compound, symmetry, method, refractive index n (λ = 589 nm)
NaBi2H3S2O10, C2/m, ML-r²SCAN shifted to the HSE06 gap, 1.88
HgIr₂RuF₁₄, Cmmm, ML-r²SCAN shifted to the HSE06 gap, 1.92
RbSbCl₆, C2, ML-r²SCAN+rVV10 shifted to the HSE06 gap, 1.82
La₃Gd₅O₁₂, I4̄3m, ML-r²SCAN shifted to the HSE06 gap, 2.00
Ba₂HfInTe₁₂, P1̄, ML-r²SCAN+rVV10 shifted to the HSE06 gap, 4.13
ZrSnTe₄, Cmc2₁, ML-r²SCAN+rVV10 shifted to the HSE06 gap, 4.22
KMgBr₂Cl, P2₁/m, ML-r²SCAN+rVV10 shifted to the HSE06 gap, 1.73
Ga3Se4, P-1, ML-r²SCAN+rVV10 shifted to the HSE06 gap, 2.90
TiMnO₂, P1, ML-r²SCAN+U shifted to the HSE06 gap, 3.01
Ba3P4O13, P1, ML-r²SCAN shifted to the HSE06 gap, 1.64
CsBiGeO₄, P2₁/m, ML-r²SCAN shifted to the HSE06 gap, 1.87
Nd₂TeO₆, P4̄m2, ML-r²SCAN shifted to the HSE06 gap, 1.95